Estimates, from a fitted model

For each compound: ML-estimated highest phonon frequency [wavenumbers]; ML-estimated thermal conductivity [W m⁻¹ K⁻¹]; ML-estimated volume per atom [Å³]; ML-estimated indentation hardness [GPa]; ML-estimated Young's modulus [GPa]
Eu2 O7 Os2 | 675 4.57 12.3 11.7 210
P1 S3 Tl3 | 468 0.451 26 0.498 17
N4 O1 P1 Tb3 | 983 3.32 12.6 12.4 220
K0.9Li0.1TaN2 | 952 4.50 16.8 6.7 100
Gd2NiTiTe6 (P21/c) | 223 0.77 26 2.21 68
Al2 Ca3 Ge1 Ta2 (I4/mcm, no. 140) | 325 6.3 23 5.2 100
B4 Ga3 O12 Tb1 | 1346 4.70 9.5 11.9 190
Al2 Cu3 Ge3 O12 | 894 4.99 10.2 11.9 200
Sr2Fe0.19Ni0.81TeO6 | 755 2.88 12.4 7.3 140
C2 Cs2 Ni1 (P-3m1, no. 164) | 1824 1.79 28 2.43 32
Pd0.94Ni0.06 | 226 67 14.6 0.93 140
SrGeP2 | 394 5.4 24 5.8 63
K2 Ni1 O8 W2 | 965 2.02 15.5 4.23 70
Cs1 Fe1 I3 Na4 O2 | 481 0.80 27 1.35 26
Ba0.76Sr0.24ZrO3 | 725 3.48 14.6 9.7 230
H2 O11 S1 Sc2 Te2 | 1928 1.53 12.7 3.60 66